# A fitted model's guesses for known or invented materials (not calculations)

## NaFe3S2O14H6 (space group C2, #5)
ML-r²SCAN+U and HSE06 results
total (electronic + ionic) dielectric constant: 11.4

## LuAg2KTe3 (space group C2/m, #12)
ML-HSEsol results
total (electronic + ionic) dielectric constant: 12.9

## Mg2Gd2O5 (space group Pnma, #62)
ML-r2SCAN meta-GGA results
total (electronic + ionic) dielectric constant: 15.3

## AlTaO4 (space group C2/m)
ML-r²SCANh results
total (electronic + ionic) dielectric constant: 11.2